MgZn₃Cd₂Te₆ in No. 193 by ML-r²SCAN and r²SCAN+rVV10 → static ε_r 12.1
CdAl₁₂Sn₅O₂₄ in No. 6 by ML-r²SCAN → electron band mass 1.04 m_0
interface between VSn₂ and 4H-SiC(0001) by ML-r²SCAN → specific interface energy γ_i 1.58 J/m2
crystalline WCuC₂ on a ZrO₂ substrate, with 2 O/nm² at the interface by ML-r²SCAN (remark: a learned potential made the glass) → unrelaxed work of separation 2.98 J/m2